Machine-learning estimates, not calculations

Calculations on Cu on Hf's site next to interstitial Cu in monoclinic HfO2 in P21/c with estimated hybrid DFT (HSE06) (remark: shallow levels aren't counted) yield a trap level Et − Ev (−1/−2) of 3.39 eV.